Approximate values from a learned model (not calculations).

We ran ML-r2SCAN+rVV10 on tetragonal SiO (I4/mcm) and found that its predicted band gap is 0.67 eV. We ran ML-r²SCAN on a neutral Sn vacancy in Ag2NiSn (Fm-3m) (Sn-rich) and found that its formation energy is 0.71 eV. When orthorhombic CrIrTe4(001) surface (Pmn21) is calculated with ML-r2SCAN+D4, the surface formation energy is 0.32 J/m^2. We ran ML-r²SCAN on trigonal Dy2CF2(10-11) surface (P-3m1) (from the bulk band edges) (remark: 4f levels left out) and found that its ionization potential is 3.87 eV. When cubic MgAl2O4(100)/rhombohedral InF3(01-12) is calculated with ML-r2SCAN+rVV10 with HSE06 band edges, the valence band lineup (film measured from the substrate) is 2.45 eV. We ran ML-r²SCAN on amorphous Fe50Co41Mg9 (remark: a learned potential made the glass; the modulus is about 15% above a fully relaxed glass's) and found that its tensile modulus is 139 GPa. We ran ML-r2SCAN+U and HSE06 on FeTi2O5 (Cmcm) and found that its total (electronic + ionic) dielectric constant is 22.5. We ran ML-r²SCAN on trigonal YIn2GaN4 (P-3m1) and found that its predicted band gap is 0.55 eV.